SrZn6Ga6 (Fm-3m) by ML-DFT (r2SCAN) => plasma frequency ω_p 5.74 eV
ZnIr3 (No. 44) by ML-DFT (r2SCAN) => plasma frequency ω_p 5.89 eV
TaNd5Cu2 (No. 139) by ML-DFT (r2SCAN) => plasma frequency ω_p 3.06 eV
Mg2PtRh21 (No. 1) by ML-DFT (r2SCAN) => plasma frequency ω_p 4.10 eV
Ti2Sb (No. 62) by ML-DFT (r2SCAN) => plasma frequency ω_p 2.08 eV
La2Y3Pt4 (P21/c) by ML-DFT (r2SCAN) => plasma frequency ω_p 2.00 eV
ordered Ta0.125Nb0.875 (No. 139) by ML-DFT (r2SCAN) => plasma frequency ω_p 7.90 eV
Ti2SnC (No. 194) by ML-DFT (r2SCAN) => plasma frequency ω_p 4.64 eV
La2NbRuSi2 (No. 115) by ML-DFT (r2SCAN) => plasma frequency ω_p 2.74 eV
Zr3Ti4V2N9 (No. 6) by ML-DFT (r2SCAN) => plasma frequency ω_p 2.87 eV
La5Ge2Sb2 (No. 64) by ML-r2SCAN+rVV10 => plasma frequency ω_p 1.65 eV
Rb2KAg9Au6 (Cmmm) by ML-DFT (r2SCAN) => plasma frequency ω_p 4.72 eV
Ti3Rh2Ge3 (No. 189) by ML-DFT (r2SCAN) => plasma frequency ω_p 3.00 eV
ScHfPdCu (No. 216) by ML-DFT (r2SCAN) => plasma frequency ω_p 4.67 eV
Nb3Os2Ir3 (Pmm2) by ML-DFT (r2SCAN) => plasma frequency ω_p 4.52 eV
Hf3NbFe4 (No. 123) by ML-DFT (r2SCAN) => plasma frequency ω_p 3.68 eV
Zr8ScTa8B7 (No. 44) by ML-DFT (r2SCAN) => plasma frequency ω_p 2.91 eV
BaRu2Ga2C (No. 123) by ML-DFT (r2SCAN) => plasma frequency ω_p 3.17 eV
VCu2Zn (No. 83) by ML-DFT (r2SCAN) => plasma frequency ω_p 3.39 eV
KNi2P2 (I4/mmm) by ML-r2SCAN, from the Fermi surface => mean plasma energy ħω_p 4.61 eV
La8IrPt2 (C2/m) by ML-DFT (r2SCAN) => plasma frequency ω_p 2.26 eV
Ti40In3Ga2Sb10 (No. 164) by ML-DFT (r2SCAN) => plasma frequency ω_p 1.66 eV
Hf3Mn2Zn (No. 33) by ML-DFT (r2SCAN) => plasma frequency ω_p 2.10 eV
Ga2CaPd4Bi3 (No. 115) by ML-r2SCAN+rVV10 => plasma frequency ω_p 4.19 eV
HfAlRhZn (Pmmm) by ML-DFT (r2SCAN) => plasma frequency ω_p 4.61 eV
Cr2RhIr (No. 65) by ML-DFT (r2SCAN) => plasma frequency ω_p 5.10 eV
Sr2Pd3 (No. 194) by ML-DFT (r2SCAN) => plasma frequency ω_p 2.33 eV
Ti2NbPt9Au6 (No. 164) by ML-DFT (r2SCAN) => plasma frequency ω_p 3.75 eV
V6AlS (No. 200) by ML-DFT (r2SCAN) => plasma frequency ω_p 3.11 eV
Li2MgAl (No. 216) by ML-DFT (r2SCAN) => plasma frequency ω_p 6.45 eV
Ag6AuGe (No. 156) by ML-DFT (r2SCAN) => plasma frequency ω_p 5.85 eV
ScHfNiCu (No. 99) by ML-DFT (r2SCAN) => plasma frequency ω_p 4.48 eV